These calculated values have been blurred a little, so none is exact

Formula	Symmetry	Case	Method	Remark	Result
wurtzite ZnO	P63mc	Si on Zn's site next to Si on Zn's site	approximate HSE06	Si_Zn–Si_Zn(+4) may not be converged	binding energy with the Fermi level at mid-gap -2.22 eV
zinc-blende AlAs	-	Be on the Al site paired with C at an As site	approximate HSE06	Be_Al–C_As(0) may not be converged	position of the 0/-1 level above the VBM -0.2 eV
silicon	-	N occupying one Si site adjacent to the O_i defect	approximate HSE06	-	charge-neutral pair binding energy 1.2 eV
monoclinic HfO2	-	complex of substitutional Ca on the Hf sublattice and W in place of one Hf atom	approximate HSE06	-	E_C − ε(0/-1) 2.22 eV
rutile SnO2	-	substitutional F on the O site with one Zn atom in place of a host Sn atom as its nearest neighbour	approximate HSE06	-	binding energy evaluated at the conduction band's bottom 1.26 eV
Ag	Fm-3m	Ta migration by the vacancy mechanism, fcc, on Ag's site, paired with a vacancy of Ag	approximate r2SCAN	The lowest form has the vacancy as far from the guest as the definition allows, so they may repel, and be kept together only by the definition	energy barrier for diffusion (excluding formation) (in all three dimensions) 1.19 eV
4H-SiC	-	As_Si-P_Si pair	approximate HSE06	-	transition level above valence band (+2/0) 2.65 eV
monoclinic ZrO2	P21/c	complex of germanium replacing a zirconium atom and a niobium atom occupying a zirconium site	approximate HSE06	-	(-2/-3) level measured from the valence band maximum 5.27 eV
β-Ga2O3	C2/m	nearest-neighbor pair of Zn substituting for Ga and substitutional S on the O sublattice	approximate HSE06	-	binding energy evaluated at the conduction band's bottom 0.43 eV
zinc-blende ZnSe	F-43m	Cl_Se-N_Se complex	approximate HSE06	-	neutral-state association energy 3.18 eV
Y3Al5O12	Ia-3d	interstitial N atom [+3], garnet	approximate HSE06	-	migration energy (in all three dimensions) 1.51 eV
α-Al2O3	-	empty O lattice site and a single Ga atom replacing Al on neighbouring sites	approximate HSE06	-	pair binding energy at total charge 0 1.53 eV
InGaZnO4	P2/m	one N atom in place of a host O atom in the first coordination shell of Mg on the Zn sublattice, an ordered alloy	approximate HSE06	Mg_Zn–N_O(+5) has rearranged away from the named sites; Mg_Zn–N_O(+5) may not be converged; N_O(+5) may not be converged	association energy for Mg_Zn(0) + N_O(+5) → Mg_Zn–N_O(+5) -0.58 eV
rock-salt MgO	-	B_Mg-Sc_Mg complex	approximate HSE06	-	binding energy (positive if they attract) (B_Mg(+1) + Sc_Mg(+1) → B_Mg–Sc_Mg(+2)) 0.24 eV
Cu2O	-	interstitially diffusing Sb [+1], cuprite	approximate r2SCAN	The lowest form's or the saddle's largest moves, in the smaller cell and then in HSE06, add up to over 0.8 Å, so HSE06's value is less sure; In HSE06, in the smaller cell, the end of a hop relaxed to below the form that HSE06's barrier counts from, so that barrier may be too low by about 0.2 eV	migration barrier (in all three dimensions) 0.44 eV
bulk 2H-MoS2	-	single Se atom replacing S adjacent to the S vacancy	approximate HSE06	Se_S–v_S(-1) has its parts in two layers; at or just beyond a band edge in HSE06	-1/-2 level relative to the VBM 1.42 eV
rhombohedral LaAlO3	-	Mg substituting for Al as a nearest neighbour of the Mg-on-Al substitution	approximate HSE06	the host may rearrange around Mg_Al–Mg_Al(0)	binding energy (positive if they attract) (Mg_Al(0) + Mg_Al(0) → Mg_Al–Mg_Al(0)) 0.26 eV
zinc-blende InP	-	C on P's site next to P on In's site	approximate HSE06	-	0/-1 level, VBM-referenced 1.36 eV
ZnTe	F-43m	indium hopping via vacancies, zinc-blende, on Zn's site, paired with a vacancy of Zn, charge -1	approximate r2SCAN	-	migration barrier (in all three dimensions) 1.33 eV
diamond	-	N on C's site next to Sn on C's site	approximate HSE06	-	reaction energy gain for N_C(0) + Sn_C(0) → N_C–Sn_C(0) 1.28 eV
TiSi2	Fddd	Ti-site Sn with an adjacent Ti vacancy, C54	approximate r2SCAN	-	energy barrier for diffusion (excluding formation) (along [1 0 1]) 4.31 eV
litharge-type SnO	-	1NN complex of the H interstitial with substitutional Y on the Sn site	approximate HSE06	at or just beyond a band edge in HSE06	transition level above valence band (+2/0) -0.52 eV
alpha-quartz SiO2	P3221	vacancy on the silicon site	approximate HSE06	the host may rearrange around v_Si(-2)	thermodynamic charge transition level (0/-2) from the valence band 4.48 eV
CaF2	Fm-3m	+3 state of the In interstitial, fluorite-type	approximate HSE06	r2SCAN's barrier changed by -0.52 eV from the smaller supercell to the larger, so it may not be converged in the cell's size; In r2SCAN a form with the displaced host atom further from the guest, or the host further rearranged, lies up to 0.4 eV below the lowest compact form; The lowest form's or the saddle's largest moves, in the smaller cell and then in HSE06, add up to over 0.8 Å, so HSE06's value is less sure	hopping barrier for long-range diffusion (in all three dimensions) 2.02 eV